Surrogate-model predictions

formula, space group, system, functional, remark, result
orthorhombic Si2N2O, -, Ag at a Si site next to Sr replacing a Si atom, ML-predicted HSE06, -, stabilization energy of the pair in Ag_Si(0) + Sr_Si(0) → Ag_Si–Sr_Si(0) 1.68 eV
alpha-Al2O3, -, tungsten in place of one aluminum atom beside a scandium atom occupying an aluminum site, ML-HSE06, shallow levels aren't counted, energy of the -1/-2 transition above the valence band top 7.21 eV
Y3Al5O12, Ia-3d, "interstitial vanadium diffusion, garnet, net charge +5", ML-estimated HSE, -, migration barrier 1.38 eV
Ge, -, "Cr_Ge–V_Ge pair with charge -1, diamond-cubic", ML-estimated r2SCAN, -, rate-limiting migration barrier 0.97 eV
wurtzite GaN, -, C atom at an interstitial site beside Cl at a N site, estimated HSE06, shallow levels aren't counted, +3/+2 level relative to the VBM 0.47 eV
2H-MoS2, P63/mmc, first-neighbour pair formed by the Al-on-Mo substitution and the W_Mo substitutional defect, ML-predicted HSE06, -, E_B (neutral) -0.12 eV
cubic Y2O3, Ia-3, complex of Hf on the Y sublattice and Zn at a site normally held by Y at nearest-neighbour separation, ML-estimated HSE06, shallow levels aren't counted, transition level below conduction band (+2/+1) 5.04 eV
α-quartz SiO2, -, extra F atom between lattice sites paired with substitutional P on the O site at nearest-neighbour distance, estimated HSE06, shallow levels aren't counted, charge transition level (0/-1) below the conduction band minimum 2.58 eV